Estimates for ideal, clean interfaces

formula & theory & remark & work of separation [J m⁻²] \\
\hline
bcc Nb(110) covered by orthorhombic Ta$_{3}$S$_{2}$(010) & estimated r²SCAN+rVV10 & - & 2.25 \\
Fm-3m La(111) on P63/mmc Hf2S(0001) & estimated r²SCAN+rVV10 & - & 2.68 \\
hexagonal AlB$_{2}$(0001) covered by orthorhombic Y$_{3}$Ge$_{4}$(001) & estimated r²SCAN+rVV10 & - & 2.34 \\
ferroelectric orthorhombic HfO$_{2}$(100) covered by CsCl-type HoHg(110) & estimated r²SCAN+rVV10 & this method failed a lab check: work of separation & 1.86 \\
Be(0001)–fluorite-structured CdF$_{2}$(111) interface & estimated r²SCAN+rVV10 & this method failed a lab check: a work of adhesion's change between two substrates & 0.8 \\
Pm-3m LaMg(110) on Pnma LaInO3(110) & estimated r²SCAN+rVV10 & this method failed a lab check: work of separation & 2.62 \\
P63/mmc Tm(10-10) on Fd-3m MgAl2O4(100) & estimated r²SCAN+rVV10 & this method failed a lab check: work of separation & 3.11 \\
cubic Mo$_{3}$Si(100) covered by orthorhombic ZrSi(001) & estimated r²SCAN+rVV10 & - & 4.22 \\